Approximate values from a learned model for materials that may not exist (not simulated directly):

1. O3Sb2 in Pnma: ML-r2SCAN meta-GGA estimated band-gap energy 2.70 eV
2. Rb3Se8SnTl3W in R3: ML-r2SCAN meta-GGA estimated band-gap energy 1.58 eV
3. AsRuTe in P21: ML-r2SCAN+rVV10 estimated band-gap energy 0.90 eV
4. CrB2S4 in P4/nnc: ML-r2SCAN meta-GGA estimated band-gap energy 0.73 eV
5. Fr4O4Ti in C2/m: ML-r2SCAN+rVV10 estimated band-gap energy 2.82 eV
6. SbTe4Ti in Cm: ML-r2SCAN+D4 estimated band-gap energy 0.00 eV
7. Zn6In2WN8 in P21/c: ML-r2SCAN meta-GGA estimated band-gap energy 0.95 eV
8. Ta12Fe11B10 in P-6m2: ML-revTPSS estimated band-gap energy 0.00 eV
9. Cr12InMgPtSn in Pmm2: ML-r2SCAN meta-GGA estimated band-gap energy 0.00 eV
10. Sr6Te8Y in Fm-3m: ML-r2SCAN+rVV10 estimated band-gap energy 0.00 eV
11. O30Pt2Sn4Sr5Ta6 in C2/m: ML-r2SCAN+rVV10 estimated band-gap energy 1.83 eV
12. C20H15N3O2 in P-1: ML-r2SCAN+rVV10 estimated band-gap energy 2.43 eV